# Values estimated by a neural network

Crystal & Space group & Case & Functional & Remark & Result \\
\hline
PbIn5O7F3 & Cmc21 & - & ML-DFT (r2SCAN) & - & electron polaron effective mass 0.85 m_0 \\
Sc$_{2}$S$_{3}$O$_{12}$ & No. 14 & - & ML-DFT (r2SCAN) & - & bulk modulus under hydrostatic loading 47 GPa \\
Rb8ZrSn3Te2Se6S4 & P-1 & - & ML-r²SCAN + SOC & - & E$_{g}$ (r2SCAN+SOC) 2.05 eV \\
C$_{11}$H$_{24}$INO$_{2}$ & No. 2 & - & ML-r²SCAN+rVV10 shifted to the HSE06 gap & - & V$_{d}$ 47.3 \\
PtZr$_{2}$Sc$_{4}$ & No. 166 & - & ML-DFT (r2SCAN) & - & lowest volume plasmon energy E$_{p}$ 13.1 eV \\
CdTh & No. 221 & - & ML-DFT (r2SCAN) & - & reflectivity (650 nm) 65.4 % \\
CuBaSeF & No. 129 & Co$_\text{Cu}$, growth conditions giving the lowest defect formation energy & ML-r²SCAN with HSE06 band edges & further charges may be stable & ΔE$_{f}$(q = +1) with the Fermi energy at the VBM -0.11 eV \\
Bi$_{4}$Ni$_{2}$Mg & No. 26 & - & ML-r²SCAN+rVV10 & - & reflectivity (550 nm) 58.5 % \\